Estimated by a model fitted to DFT

ML-estimated HSE06 hybrid DFT run on diamond cubic silicon (Fd-3m), Cl_i–Cu_i center finished: complex binding energy ((Cl_i-Cu_i)[0] formed from Cl_i[0] + Cu_i[0], positive means attraction) = 0.88 eV
ML-HSE06 hybrid DFT run on 2H-MoS2 (P63/mmc), Si on Mo's site next to Zr on Mo's site finished: complex binding energy (neutral pair from neutral constituents, positive means attraction) = 0.47 eV